Surrogate-model predictions for known or invented materials

Task: estimate the ML-r²SCAN+rVV10 result for amorphous Se0.78Bi0.22 (remark: a learned potential made the glass).
Answer: formation energy per atom (E_form) -0.07 eV atom⁻¹

Task: estimate the ML-r²SCAN result for a film of Ta5Sb4 on zinc oxide (10-10).
Answer: areal energy density of the interface 0.06 J/m^2

Q: What does ML-r²SCAN, quasi-harmonic to first order give for Ru7SZn18 (R32)?
A: The mean linear thermal expansion coefficient at room temperature from r2SCAN is 12.3 10⁻⁶/K.

Task: estimate the ML-r²SCAN result for the (311) surface of SrLaAlHfO6 (F-43m).
Answer: surface energy per unit area 1.63 J/m^2